Predictions of a model fitted to DFT (not calculations)

YIr₃Si₂ (Cmm2) / ML-r2SCAN / free-carrier plasma frequency 3.4 eV
Ni₃Mg₄ (R3) / ML-r2SCAN / free-carrier plasma frequency 3.7 eV
K₅Ti₅N₁₂ (C2/m) / an ML model of the bands' velocities (r2SCAN, with PBEsol's spin-orbit correction) / Drude plasma frequency calculated with r2SCAN 1.2 eV
Ba₂SrEuNi₄ (C2/c) / ML-r2SCAN / free-carrier plasma frequency 1.8 eV
Sr6MgAl2 (Pnnm) / ML-r2SCAN / free-carrier plasma frequency 1.7 eV
Bi₃SbAs₂ (P-3m1) / ML-r2SCAN+rVV10 / free-carrier plasma frequency 1.8 eV
CaLaCu₄ (C2/m) / ML-r2SCAN, from the Fermi surface / average plasma frequency 4.0 eV
Pt₄Pd₃Cu (Pmm2) / ML-r2SCAN / free-carrier plasma frequency 5.1 eV
Pd₂Ag₂AuIn₂ (C2/m) / ML-r2SCAN / free-carrier plasma frequency 6.8 eV
Sr3AgPt2 (Cmmm) / ML-r2SCAN / free-carrier plasma frequency 4.2 eV
Ca₃La₇Mg₃Cu (C2/m) / ML-r2SCAN / free-carrier plasma frequency 1.8 eV
Sr₇ZrSi₂Ni₁₆Mo₇ (P4/mmm) / ML-r2SCAN / free-carrier plasma frequency 2.6 eV